Estimated by a model fitted to DFT

crystal  theory  interfacial work of separation [J m⁻²]
cubic Rb₂SnCl₆(110)/tetragonal AlInP₂(100) [zincblende (110)] interface  ML-estimated r2SCAN+rVV10  0.36